Estimates for ideal, clean interfaces

Q: What does ML-estimated r2SCAN+rVV10 give for orthorhombic YGe (111)/face-centered cubic Al (100)?
A: The separation work is 1.8 J m-2.

Q: What does ML-estimated r2SCAN+rVV10 give for orthorhombic CaAg (010)/hexagonal Ru (0001)?
A: The separation work is 2.5 J m-2.

Task: estimate the ML-estimated r2SCAN+rVV10 result for Fd-3m LaRu2(110) on Fd-3m YIr2(110).
Answer: separation work 4.4 J m-2

Q: What does ML-estimated r2SCAN+rVV10 give for I4/mmm In(101) on P4/nmm SnO(001) (remark: this method failed a lab check: work of separation)?
A: The separation work is 0.4 J m-2.

Task: estimate the ML-estimated r2SCAN+rVV10 result for cubic YbHg (100)/defect chalcopyrite ZnAl2Se4 (001) (remark: this method failed a lab check: work of separation).
Answer: separation work 2 J m-2

Q: What does ML-estimated r2SCAN+rVV10 give for Pm-3m PrB6(111) on P63/mmc Zr(0001)?
A: The separation work is 3.4 J m-2.

Q: What does ML-estimated r2SCAN+rVV10 give for 4H SiC (10-10)/trigonal CaSb2O6 (11-20)?
A: The separation work is 3 J m-2.

Q: What does ML-estimated r2SCAN+rVV10 give for Fm-3m Cs2PtCl6(111) on R-3 ScCl3(0001)?
A: The separation work is 0.2 J m-2.

Q: What does ML-estimated r2SCAN+rVV10 give for trigonal Pd3P2S8 (0001)/α-CaF2 (111)?
A: The separation work is 0.1 J m-2.

Task: estimate the ML-estimated r2SCAN+rVV10 result for hexagonal LaCu2 (0001)/rhombohedral LiPb (01-12).
Answer: separation work 1.6 J m-2

Task: estimate the ML-estimated r2SCAN+rVV10 result for monoclinic LaNbO4 (010)/orthorhombic P (010).
Answer: separation work 0.3 J m-2

Task: estimate the ML-estimated r2SCAN+rVV10 result for full-Heusler Co2MnSn (111)/hexagonal Tc (10-11).
Answer: separation work 5 J m-2

Task: estimate the ML-estimated r2SCAN+rVV10 result for tetragonal Ta2Se (001)/ε-Ni3N (0001).
Answer: separation work 1.6 J m-2

Task: estimate the ML-estimated r2SCAN+rVV10 result for FeSi-type PdGa (111)/tetragonal Ti2N (110).
Answer: separation work 4.2 J m-2

Q: What does ML-estimated r2SCAN+rVV10 give for the interface between Fe (110) and diamond-type C (110) (remark: this method failed its lab check)?
A: The ideal work of separation (W_sep) is 5.1 J m-2.

Q: What does ML-estimated r2SCAN+rVV10 give for pyrochlore Bi2Ru2O7 (111)/cubic Mg2Sn (111) (remark: this method failed a lab check: work of separation)?
A: The separation work is 1.8 J m-2.

Q: What does ML-estimated r2SCAN+rVV10 give for Pm-3m TbZn(111) on Fm-3m Th(100)?
A: The separation work is 2.3 J m-2.

Task: estimate the ML-estimated r2SCAN+rVV10 result for hexagonal Pd2Ge (10-10)/monoclinic NbAs2 (20-1).
Answer: separation work 2.4 J m-2

Task: estimate the ML-estimated r2SCAN+rVV10 result for Fm-3m Al(100) on P42/mnm SnO2(110) (remark: this method failed a lab check: work of separation).
Answer: separation work 2 J m-2

Task: estimate the ML-estimated r2SCAN+rVV10 result for the interface between La (111) and baddeleyite-type HfO2 (001) (remark: this method failed a lab check: a work of adhesion's change between two substrates).
Answer: ideal work of separation (W_sep) 2 J m-2

Task: estimate the ML-estimated r2SCAN+rVV10 result for Fm-3m GeTe(110) on F-43m GaAs(110).
Answer: separation work 0.8 J m-2

Q: What does ML-estimated r2SCAN+rVV10 give for the interface between Al3Sc (111) and Ta2Si (112) (remark: this method has passed no lab check, and failed one on pairs that react)?
A: The ideal work of separation (W_sep) is 3.2 J m-2.

Task: estimate the ML-estimated r2SCAN+rVV10 result for rhombohedral Ni3C (01-12)/hexagonal AlB2 (0001).
Answer: separation work 4.6 J m-2

Q: What does ML-estimated r2SCAN+rVV10 give for spinel MgSc2S4 (110)/half-Heusler TmNiSb (110)?
A: The separation work is 1.3 J m-2.